Crystal, Space group, System, Theory, Remark, Result
F-43m BeS(110) on R-3m Bi2Te2S(0001), -, -, ML-r2SCAN+rVV10 with HSE06 band edges, -, valence band discontinuity ΔEv (positive if higher in the film) -1.75 eV
AsLiO₄Sr, "P31c, no. 159", at 300 K, ML-r2SCAN meta-GGA, -, lattice thermal conductivity κ_pure of isotopically pure material 2.25 W/(m K)
Cu₅Pt₆Sc(110) surface, "P2/m, no. 10", -, ML-r2SCAN meta-GGA, -, surface energy σ 1.78 J/m2
I4₁/amd BaCu₂O₂(100) on Fm-3m LiF(100), -, -, ML-r2SCAN+rVV10, this method failed a lab check, ideal work of separation 0.53 J/m2
amorphous Zr41Ta31Al28 oxide, -, -, ML-r2SCAN with HSE06's shift, a learned potential made the glass; this method failed a lab check, predicted Tauc band gap 4.94 eV
melt-quenched amorphous 31.5Ga₂O₃·39.2ZnO·21ZrO₂·8.4In₂O₃, -, -, ML-r2SCAN+rVV10, a learned potential made the glass, gravimetric density 5.54 g/cm³
bilayer TlSiTe, -, -, ML-r2SCAN+rVV10, this method failed a lab check, W_sep 0.312 J/m2
Ca₂Te₃Y(0001) surface, "P-3m1, no. 164", -, ML-r2SCAN+rVV10, -, surface energy σ 0.88 J/m2